A fitted model's guesses for possibly hypothetical materials

Crystal	Symmetry	System	Functional	Remark	Result
LaAuS2	Pbcm	-	ML-r²SCAN	-	r2SCAN electronic dielectric constant 8.1
InP/Al0.8125Ga0.1875P on AlP0.875Sb0.125(110)	-	-	ML-HSE06+SOC	this method failed a lab check	hole barrier from InP into Al0.8125Ga0.1875P 0.73 eV
Sr2RhSe3F (001) surface	C2/m, no. 12	-	ML-r²SCAN+rVV10	-	E_surf 0.59 J/m^2
amorphous Al63Hf25Si12 oxynitride with 35% N	-	-	ML-r²SCAN+rVV10	a learned potential made the glass	mass per unit volume 5.15 g/cm³
KxAg1−xTaO3 (x = 0.5)–KNbO3 heterointerface (substrate: Sr0.5Pb0.5TiO3(001))	-	-	an ML model of a dielectric-dependent hybrid+SOC	this method failed a lab check	electron barrier from K0.5Ag0.5TaO3 into KNbO3 -0.79 eV
Y2CoNiC	P4/mmm, no. 123	-	ML-r²SCAN	-	modulus of rigidity (G) 58 GPa
CuAlGe3As5	I-4m2, no. 119	-	ML-r²SCAN	-	predicted energy gap 0.00 eV
Cd4SbPI2	Pc	Se on I's site	ML-HSE06	further charges may be stable	charge-state transition level (0/-1) referenced to the VBM 0.14 eV
SmSbSiN	P4/nmm, no. 129	-	ML-r²SCAN	-	room-temperature resistivity 35.6 μΩ cm
amorphous Sn0.53Hf0.2Si0.18In0.09O1.96	-	-	ML-r²SCAN+rVV10	a learned potential made the glass	E 115 GPa
YHfTi2N4	P2/m, no. 10	-	ML-r²SCAN	-	bare plasma frequency ω_pl 5.74 eV
FeNiBi2 (0001) surface	P6/mmm, no. 191	-	ML-RPBE	-	DFT-RPBE adsorption energy E_ads of H -0.22 eV